Q: What does ML-HSE06+D3 give for Ge8Pt7Se28S2 in C2/m?
A: The estimated bandgap energy is 1.14 eV.

Task: estimate the ML-HSE result for the (001) surface plane of V2SiO4 in Pnma (from the bulk band edges).
Answer: ionization potential (IP) 4.19 eV

Q: What does ML-r²SCAN and r²SCAN+rVV10 give for lucabindiite (KAs4O6Cl)?
A: The high-frequency dielectric constant is 3.57.

Task: estimate the ML model of a dielectric-dependent hybrid + SOC result for the β-Ga2O3/β-AlGaO3 heterojunction, (010) orientation, at the in-plane lattice constant of β-Al1.5In0.25Ga0.25O3 (remark: this method failed a lab check).
Answer: CBO (β-AlGaO3 − β-Ga2O3) 1.14 eV

Q: What does ML-r²SCAN give for Zn6Mn5Ge3B14 in P3?
A: The bulk modulus B_0 is 131 GPa.

Q: What does ML-r²SCAN give for Sc5In in Fmm2?
A: The heat of formation is -0.18 eV per atom.

Q: What does ML-r²SCAN give for amorphous bismuth lead titanium oxide (Pb/(Bi+Pb+Ti) = 0.27, Ti/(Bi+Pb+Ti) = 0.07) (remark: a learned potential made the glass)?
A: The static relative permittivity ε_r is 23.1.

Task: estimate the ML-r²SCAN+rVV10 result for amorphous La89Si11 oxynitride with 41% N (remark: a learned potential made the glass).
Answer: volumetric mass density 5.99 g/cm³

Q: What does ML-HSE give for BaBi2NpO8 in P2?
A: The estimated bandgap energy is 1.69 eV.

Task: estimate the ML-r²SCAN result for the (110) surface of La2CdSi2 in P4/mbm.
Answer: E_surf 1.06 J/m²

Q: What does ML-r²SCAN give for crystalline IrTc on amorphous Al2O3 (remark: a learned potential made the glass)?
A: The work per unit area to separate the interface without relaxation is 1.75 J/m².

Task: estimate the ML-r²SCAN result for CoPdAs in Pnma.
Answer: heat of formation -0.22 eV per atom

Q: What does ML-r²SCAN give for U4Sn3Mo29Rh6 in Cm?
A: The plasma energy is 2.43 eV.

Q: What does ML-r²SCAN with HSE06's shift give for amorphous Ge-As-Te-Se (33 at.% As, 16 at.% Te and 14 at.% Se, balance Ge) (remark: a learned potential made the glass; this method failed a lab check)?
A: The estimated optical band gap E_g from the Tauc plot is 0.55 eV.

Task: estimate the ML-r²SCAN result for a neutral missing gallium atom in ZrNbGa4 in Cmcm (Ga-rich growth conditions).
Answer: ΔE_f 1.18 eV

Task: estimate the ML-r²SCAN result for LaMg2Zn3 in P6/mmm.
Answer: estimated bandgap energy 0.00 eV